formula	method	remark	density (d) [g/cm3]
amorphous Si–Sb–Te (24 at.% Si, 7 at.% Sb and 69 at.% Te)	ML-r2SCAN+rVV10	a learned potential made the glass	4.75
amorphous potassium tungsten oxide (W/(K+W) = 0.35)	ML-r2SCAN+rVV10	a learned potential made the glass	4.41
amorphous As–Sb–Te–Se (12 at.% As, 49 at.% Sb, 20 at.% Te and 19 at.% Se)	ML-r2SCAN+rVV10	a learned potential made the glass	5.73
amorphous Si–Sb–Te–Se (7 at.% Si, 46 at.% Sb, 27 at.% Te and 20 at.% Se)	ML-r2SCAN+rVV10	a learned potential made the glass	5.41
amorphous SiBaON (32.5 at.% Si, 9.2 at.% Ba, 26.8 at.% O and 31.5 at.% N)	ML-r2SCAN+rVV10	a learned potential made the glass	3.55
amorphous Si72La23B5 oxynitride with 49% N	ML-r2SCAN+rVV10	a learned potential made the glass	3.79
amorphous Ga–Te–Se (4 at.% Ga, 79 at.% Te and 17 at.% Se)	ML-r2SCAN+rVV10	a learned potential made the glass	5.52
amorphous Si95Zr5 oxynitride with 5% N	ML-r2SCAN+rVV10	a learned potential made the glass	2.38